Estimates, from a fitted model

For each compound: ML-estimated Young's modulus E [GPa]; ML-estimated thermal conductivity [W/(cm K)]; ML-estimated formation enthalpy [eV/atom]; ML-estimated Debye temperature [kelvin]; ML-estimated bulk modulus [GPa]
Ta₀.₈V₀.₂Si (space group Fm3̄m, No. 225) | 290, 0.155, -0.50, 422, 205
Ce0.05Gd0.95 | 53, 0.063, -0.07, 173, 37.1
CuCo | 160, 1.06, 0.07, 386, 155
YGa₁.₈₈In₀.₁₂Co₃ | 180, 0.107, -0.41, 400, 132
K₀.₅Cs₀.₅O₁.₈₇ | 19, 0.0102, -1.01, 169, 20.5
TaC₀.₈₈₂Si₀.₀₉₈ | 440, 0.222, -0.69, 517, 311
DyZr₄CTl₄ | 140, 0.123, -0.50, 247, 100